Machine-learning estimates, not calculations

{"compound": "β-N4Si3", "system": "Mg_Si-C_N complex", "method": "surrogate HSE06", "remark": "shallow levels aren't counted", "(−/2−) defect level above the top of the valence band [eV]": 2.71}